Estimates for ideal, clean interfaces

According to ML-estimated r²SCAN+rVV10, an orthorhombic HfSi$_2$ (010)/cubic AgCl (100) junction (remark: this method failed a lab check: work of separation) has an ideal work of separation (W$_{sep}$) of 1.88 J/m^2. At the ML-estimated r²SCAN+rVV10 level, Pm-3m SrHg(110) on I4/mcm KInTe2(211) (remark: this method failed a lab check: work of separation) shows an ideal work of separation (W$_{sep}$) of 0.94 J/m^2. At the ML-estimated r²SCAN+rVV10 level, a monoclinic Ir$_4$Si$_5$ (10$\bar{1}$)/hcp Os (0001) junction shows an ideal work of separation (W$_{sep}$) of 4.29 J/m^2. At the ML-estimated r²SCAN+rVV10 level, the CoAl (110)–TiO$_2$ (100) (rutile type) interface (remark: this method failed a lab check: a work of adhesion's change between two substrates) shows a separation work of 1.25 J/m^2. According to ML-estimated r²SCAN+rVV10, the Sc (0001)–antifluorite-structured Li$_2$O (111) interface (remark: this method failed a lab check: a work of adhesion's change between two substrates) has a separation work of 0.82 J/m^2. At the ML-estimated r²SCAN+rVV10 level, a fcc Pt (100)/hexagonal LaBr$_3$ (11$\bar{2}$0) junction (remark: this method failed a lab check: work of separation) shows an ideal work of separation (W$_{sep}$) of 0.75 J/m^2. At the ML-estimated r²SCAN+rVV10 level, an AlB2-type YSi$_2$ (10$\bar{1}$0)/monoclinic Sr$_2$Ru$_3$O$_{10}$ (10$\bar{1}$) junction shows an ideal work of separation (W$_{sep}$) of 4.2 J/m^2. According to ML-estimated r²SCAN+rVV10, a CsCl-type YbIn (100)/rock-salt MgO (100) junction (remark: this method failed a lab check: work of separation) has an ideal work of separation (W$_{sep}$) of 0.65 J/m^2. At the ML-estimated r²SCAN+rVV10 level, a hexagonal Cd (10$\bar{1}$1)/cubic TbHg (100) junction shows an ideal work of separation (W$_{sep}$) of 2.21 J/m^2. At the ML-estimated r²SCAN+rVV10 level, a hexagonal Pt$_2$B (0001)/trigonal PtSe$_2$ (0001) junction shows an ideal work of separation (W$_{sep}$) of 1.09 J/m^2. According to ML-estimated r²SCAN+rVV10, a rhombohedral ZnSnF$_6$ (01$\bar{1}$2)/antifluorite K$_2$Te (111) junction has an ideal work of separation (W$_{sep}$) of 0.36 J/m^2. According to ML-estimated r²SCAN+rVV10, Ca(001) on BaO(001) (rock salt structure) (remark: this method failed a lab check: a work of adhesion's change between two substrates) has a separation work of 0.87 J/m^2. According to ML-estimated r²SCAN+rVV10, the Ru (0001)–orthorhombic perovskite-structured LaScO$_3$ (010) interface (remark: this method failed a lab check: a work of adhesion's change between two substrates) has a separation work of 1.49 J/m^2. At the ML-estimated r²SCAN+rVV10 level, a B$_{27}$-TiB (101)/wurtz-stannite Cu$_2$HgSiS$_4$ (010) junction (remark: this method failed a lab check: work of separation) shows an ideal work of separation (W$_{sep}$) of 3.18 J/m^2. According to ML-estimated r²SCAN+rVV10, a 4H SiC (11$\bar{2}$0)/orthorhombic Sr$_2$Sn (100) junction has an ideal work of separation (W$_{sep}$) of 1.41 J/m^2. At the ML-estimated r²SCAN+rVV10 level, P63/mmc MnAs(10-10) on Cmcm V2B3(010) shows an ideal work of separation (W$_{sep}$) of 2.94 J/m^2. At the ML-estimated r²SCAN+rVV10 level, the CoAl (110)–wolframite-structured ZnWO$_4$ (010) interface (remark: this method failed a lab check: a work of adhesion's change between two substrates) shows a separation work of 1.25 J/m^2. At the ML-estimated r²SCAN+rVV10 level, a tetragonal TiAl (001)/cubic CsCl (110) junction (remark: this method failed a lab check: work of separation) shows an ideal work of separation (W$_{sep}$) of 0.47 J/m^2. At the ML-estimated r²SCAN+rVV10 level, a hexagonal NbAu$_2$ (10$\bar{1}$0)/orthorhombic NiSi (111) junction shows an ideal work of separation (W$_{sep}$) of 4.07 J/m^2. At the ML-estimated r²SCAN+rVV10 level, an α-MoB (001)/CaFe2O4-type SrIn$_2$O$_4$ (001) junction (remark: this method failed a lab check: work of separation) shows an ideal work of separation (W$_{sep}$) of 1.57 J/m^2. According to ML-estimated r²SCAN+rVV10, a monoclinic MoO$_2$ (10$\bar{1}$)/C40 TaGe$_2$ (10$\bar{1}$1) junction has an ideal work of separation (W$_{sep}$) of 1.62 J/m^2. According to ML-estimated r²SCAN+rVV10, an orthorhombic RuAs$_2$ (010)/hexagonal LiO (0001) junction has an ideal work of separation (W$_{sep}$) of 2.2 J/m^2. According to ML-estimated r²SCAN+rVV10, a rhombohedral LaCuO$_3$ (01$\bar{1}$2)/orthorhombic InS (100) junction (remark: this method failed a lab check: work of separation) has an ideal work of separation (W$_{sep}$) of 1.25 J/m^2. At the ML-estimated r²SCAN+rVV10 level, a cubic BeS (100)/SnSe (010) [Cmcm] junction shows an ideal work of separation (W$_{sep}$) of 0.45 J/m^2. According to ML-estimated r²SCAN+rVV10, Cr(110) on Ta2O5(110) (B-type pentoxide structure) (remark: this method failed a lab check: a work of adhesion's change between two substrates) has a separation work of 1.61 J/m^2. According to ML-estimated r²SCAN+rVV10, an anti-PbCl2-type Cs$_2$S (100)/orthorhombic MgGeN$_2$ (010) junction has an ideal work of separation (W$_{sep}$) of 0.51 J/m^2. At the ML-estimated r²SCAN+rVV10 level, Fm-3m Au(111) on Pm-3n Nb3Te(110) shows an ideal work of separation (W$_{sep}$) of 4.23 J/m^2. According to ML-estimated r²SCAN+rVV10, a CsCl-type NdCd (100)/trigonal HfTe$_2$ (0001) junction has an ideal work of separation (W$_{sep}$) of 1.48 J/m^2. According to ML-estimated r²SCAN+rVV10, a cubic MgPd (111)/cubic FeRh (110) junction has an ideal work of separation (W$_{sep}$) of 2.97 J/m^2. According to ML-estimated r²SCAN+rVV10, a tetragonal ZnF$_2$ (100)/orthorhombic Ag$_2$GeO$_3$ (010) junction has an ideal work of separation (W$_{sep}$) of 1.11 J/m^2. According to ML-estimated r²SCAN+rVV10, a hexagonal Ti$_3$Se$_4$ (10$\bar{1}$0)/hexagonal Hf (0001) junction has an ideal work of separation (W$_{sep}$) of 2.32 J/m^2. At the ML-estimated r²SCAN+rVV10 level, a tetragonal Sr$_4$P$_2$O (101)/trigonal B$_2$O$_3$ (01$\bar{1}$1) junction shows an ideal work of separation (W$_{sep}$) of 1.11 J/m^2.